Neural-network predictions for possibly hypothetical materials (not simulated directly)

- non-crystalline Ta–Al–O (17.2 at.% Ta, 15.9 at.% Al and 66.9 at.% O): ML-hybrid DFT (HSE06) (remark: a learned potential made the glass) estimated band gap Eg including band-tail states 4.86 eV
- Ti2FeSrO6 [No. 15]: ML-r2SCAN+U hole effective mass mh* 25.3 m0
- MnSb3 [P63/mmc], neutral Mn vacancy, Mn-rich: ML-DFT (r2SCAN) E_f 0.77 eV
- LaAu3 [R-3m], (0001) surface: an ML model of the study of adsorption in HSE06 (starting from r2SCAN's structures) E_ads of H2O (HSE06) -0.66 eV
- Fm-3m PbF2(110) on P-3m1 SrMg2N2(0001): ML-r2SCAN+rVV10 (remark: this method failed a lab check) work per unit area to separate the interface into two free surfaces 1.04 J m-2
- AlSiPO6 [P312]: ML-DFT (r2SCAN) clamped-ion dielectric permittivity ε(∞) 3.30
- ClS2RuF6 [No. 13]: ML-hybrid DFT (HSE06) estimated band gap 2.13 eV
- Ti5ThCo3C6 [Imm2]: ML-DFT (r2SCAN) estimated band gap 0.00 eV
- non-crystalline Ti–Al–O (25.2 at.% Ti, 9.8 at.% Al and 65 at.% O): ML-DFT (r2SCAN) (remark: a learned potential made the glass) εs 23.1
- Ta3N5(110) covered by Ti5Si3(10-10): ML-r2SCAN+rVV10 with HSE06 band edges (remark: this method failed a lab check) Schottky barrier to the conduction band 0.19 eV
- PdSrGeO5 [No. 15]: ML-DFT (r2SCAN) hole effective mass mh* 1.91 m0
- PbCoF4 [I4/mcm]: ML-DFT (r2SCAN) estimated band gap 2.21 eV
- NbTa/HfO2: ML-DFT (r2SCAN) (remark: a learned potential made the glass; this method failed a lab check) Φm,eff 3.74 eV
- ReAgN2 [No. 187], pair of Re_Ag and Ag_Re antisite defects, charge: 0: ML-DFT (r2SCAN) defect formation energy E_form of a closely spaced antisite pair 7.39 eV
- Sn2Na2Se3 [No. 15]: ML-r2SCAN+rVV10 hole effective mass mh* 0.53 m0
- SrRuIrP2 [I-4m2]: ML-DFT (r2SCAN) E_form -1.01 eV/atom
- Ti2Sc2Ge2C [No. 139]: ML-DFT (r2SCAN) free-carrier plasma frequency 2.27 eV
- amorphous Hf64Al36 oxynitride with 70% N: ML-r2SCAN with HSE06's shift (remark: a learned potential made the glass; this method failed a lab check) estimated Eg (Tauc) 3.23 eV
- HfTa2C3 [Immm], (110) surface: ML-r2SCAN+rVV10 work function φ 3.41 eV
- non-crystalline Y–Al–O (23.2 at.% Y, 16.8 at.% Al and 60 at.% O): ML-r2SCAN+rVV10 (remark: a learned potential made the glass) density (d) 4.41 g/cm^3
- BiAgCa2S4 [No. 42], terbium substitutional on calcium (TbCa): ML-r2SCAN with HSE06 band edges (remark: further charges may be stable; 4f levels left out) ε(+1/0) − Ev 1.29 eV
- Ni6La12Ca [No. 204]: ML-r2SCAN+rVV10 estimated band gap 0.00 eV
- amorphous C94In6 at 2.289 g/cm³: ML-r2SCAN+rVV10 (remark: a learned potential made the glass) E 255 GPa
- β-In0.25Ga1.75O3/β-Al0.75In0.5Ga0.75O3 on β-AlGaO3(−201): an ML model of a dielectric-dependent hybrid + spin-orbit coupling (remark: this method failed a lab check) valence band offset ΔEv (positive if lower in β-Al0.75In0.5Ga0.75O3) -0.16 eV
- PbZr0.5Hf0.5O3/BaSnO3, (001) orientation, at the in-plane lattice constant of BaZrO3: an ML model of a dielectric-dependent hybrid + spin-orbit coupling (remark: this method failed a lab check) conduction band offset ΔEc (positive if lower in PbZr0.5Hf0.5O3) -1.84 eV
- BeNa3F5 [No. 140]: ML-hybrid DFT (HSE06) estimated band gap 8.73 eV
- TlGaBiMnO6 [No. 156]: ML-DFT (r2SCAN) modulus of rigidity (G) 60 GPa
- Ca3N4 [No. 43]: ML-DFT (r2SCAN) E_form -0.83 eV/atom
- Lu3Si11 [Immm]: ML-DFT (r2SCAN) E_form -0.25 eV/atom
- non-crystalline AsTeSe (atomic ratio As:Te:Se = 43:37:20): ML-hybrid DFT (HSE06) (remark: a learned potential made the glass) estimated Eg excluding tail states 1.56 eV
- Sc4PTe2S [P2/m]: ML-DFT (r2SCAN) estimated band gap 0.00 eV
- LiVO5Te [No. 19]: ML-hybrid DFT (HSE06) estimated band gap 4.01 eV